Estimates from a network trained on simulations for possibly hypothetical materials (not simulated directly)

| formula | space group | functional | α_V/3 at 300 K [ppm/°C] |
|---|---|---|---|
| YAu3O3 | P63/mmc | ML-DFT (r2SCAN) | 6.6 |